Calculated results with some random noise added

crystal & symmetry & system & functional & remark & result \\
\hline
low quartz (silicon(IV) oxide) & - & Sn-Ga pair (Sn_Si–Ga_Si) & approximate HSE06 hybrid DFT & the host may rearrange around Ga_Si–Sn_Si(+1) & binding energy for Ga_Si• + Sn_Si× ⇌ (Ga_Si–Sn_Si)• (energy released on pairing) 0.85 eV \\
beta-Ga2O3 & C2/m & Ca on Ga's site next to interstitial Ga & approximate HSE06 hybrid DFT & - & binding energy for Ca_Ga′ + Gaᵢ• ⇌ (Ca_Ga–Gaᵢ)× (energy released on pairing) 1.05 eV \\
monoclinic InGaZnO₄ (indium gallium zinc oxide) & P2/m, #10 & vacancy-vacancy pair (V_Zn–V_Zn), an ordered alloy & approximate HSE06 hybrid DFT & v_Zn–v_Zn can rearrange into a lower defect & binding energy for V_Zn′′ + V_Zn′ ⇌ (V_Zn–V_Zn)′′′ (energy released on pairing) 0.11 eV \\
2H-MoS2 & P63/mmc & Cl on S's site next to Cl on S's site & approximate HSE06 hybrid DFT & - & binding energy for Cl_S× + Cl_S• ⇌ (Cl_S–Cl_S)• (energy released on pairing) 0.62 eV \\
zinc-blende SiGe & F4̄3m, #216 & Sn-B pair (Sn_Ge–B_Si), an ordered alloy & approximate HSE06 hybrid DFT & B_Si–Sn_Ge(-1) can rearrange into a lower defect; B_Si(-1) can rearrange into a lower defect; Sn_Ge(0) can rearrange into a lower defect & binding energy for neutral pair from neutral constituents (energy released on pairing) 0.35 eV \\
alpha-aluminum(III) oxide & - & H-C pair (Hᵢ–C_O) & approximate HSE06 hybrid DFT & - & binding energy for C_O′′ + Hᵢ• ⇌ (C_O–Hᵢ)′ (energy released on pairing) 4.68 eV \\
4H-carborundum & - & Mg-As pair (Mg_Si–As_Si) & approximate HSE06 hybrid DFT & - & binding energy for As_Si• + Mg_Si′′ ⇌ (As_Si–Mg_Si)′ (energy released on pairing) 0.9 eV \\
diamond (carbon) & - & P-Mg pair (P_C–Mg_C) & approximate HSE06 hybrid DFT & - & binding energy for EF at the VBM (energy released on pairing) 0.69 eV \\
elemental silicon-I & - & N-Al pair (N_Si–Al_Si) & approximate HSE06 hybrid DFT & - & binding energy for neutral pair from neutral constituents (energy released on pairing) 2.14 eV \\
bixbyite diindium trioxide & - & vacancy-N pair (V_In–N_O) & approximate HSE06 hybrid DFT & - & binding energy for N_O× + V_In× ⇌ (N_O–V_In)× (energy released on pairing) 3.72 eV \\
HfZrO4 & Pc & Mg on Hf's site next to Ta on Hf's site, an ordered alloy & approximate HSE06 hybrid DFT & the host may rearrange around Mg_Hf(0) & binding energy for neutral pair from neutral constituents (energy released on pairing) 4.23 eV \\
wurtzite gallium mononitride & - & Sc-C pair (Sc_Ga–C_N) & approximate HSE06 hybrid DFT & - & binding energy for C_N′ + Sc_Ga× ⇌ (C_N–Sc_Ga)′ (energy released on pairing) -0.16 eV \\
zinc-blende boron nitride & - & H-Mg pair (Hᵢ–Mg_B) & approximate HSE06 hybrid DFT & - & binding energy for neutral pair from neutral constituents (energy released on pairing) 5.46 eV \\
cubic yttrium sesquioxide & - & vacancy-Al pair (V_Y–Al_Y) & approximate HSE06 hybrid DFT & the host may rearrange around Al_Y–v_Y(0) & binding energy for neutral pair from neutral constituents (energy released on pairing) 1.26 eV \\
Si2N2O & Cmc21 & vacancy of O next to a vacancy of Si & approximate HSE06 hybrid DFT & the host may rearrange around v_Si(-2); v_Si can rearrange into a lower defect & binding energy for V_O× + V_Si′′ ⇌ (V_O–V_Si)′′ (energy released on pairing) 3.4 eV \\
cubic BAs & F-43m & Be on B's site next to interstitial H & approximate HSE06 hybrid DFT & - & binding energy for EF at the CBM (energy released on pairing) -0.49 eV \\
HfSiO4 & I41/amd & Si on Hf's site next to Ti on Hf's site & approximate HSE06 hybrid DFT & - & binding energy for Si_Hf× + Ti_Hf′ ⇌ (Si_Hf–Ti_Hf)′ (energy released on pairing) 0.07 eV \\
zinc-blende gallium monophosphide & F4̄3m, #216 & H-Te pair (Hᵢ–Te_P) & approximate HSE06 hybrid DFT & - & binding energy for Te_P• + Hᵢ′ ⇌ (Te_P–Hᵢ)× (energy released on pairing) 1.3 eV \\